Machine-learning estimates, not calculations

estimated r2SCAN+rVV10 run on LaMg3(100)/Ca4Sb2O(001) (remark: this method failed a lab check: work of separation) finished: work of separation = 0.81 J/m²
estimated r2SCAN+rVV10 run on Cu(110)/AlNbO4(110) (remark: this method failed a lab check: work of separation) finished: work of separation = 1.09 J/m²
estimated r2SCAN+rVV10 run on CoCr2O4(100)/CuGaO2(01-12) finished: work of separation = 1.8 J/m²
estimated r2SCAN+rVV10 run on fcc Co(111)/CdTe(111)A (remark: this method failed a lab check: work of separation) finished: work of separation = 1.57 J/m²
estimated r2SCAN+rVV10 run on Sr2In2O5(100)/BaSnO3(110) finished: work of separation = 2.08 J/m²
estimated r2SCAN+rVV10 run on TiB(001)/KF(100) (remark: this method failed a lab check: work of separation) finished: work of separation = 0.81 J/m²
estimated r2SCAN+rVV10 run on TaIr3(100)/ZnGa2Te4(100) (remark: this method failed a lab check: work of separation) finished: work of separation = 2.36 J/m²
estimated r2SCAN+rVV10 run on Gd2BiO2(001)/BeO(10-10) (remark: this method failed a lab check: work of separation) finished: work of separation = 1.56 J/m²
estimated r2SCAN+rVV10 run on TaB2(0001)/TaMoN(001) finished: work of separation = 3.03 J/m²
estimated r2SCAN+rVV10 run on CrB(010)/monoclinic MoO2(010) finished: work of separation = 3.02 J/m²
estimated r2SCAN+rVV10 run on Cd(0001) on ScPO4(100) (zircon structure) (remark: this method failed a lab check: a work of adhesion's change between two substrates) finished: work of separation = 0.42 J/m²
estimated r2SCAN+rVV10 run on Fd-3m LaRh2(100) on F-43m ZnSe(110) (remark: this method failed a lab check: work of separation) finished: work of separation = 1.44 J/m²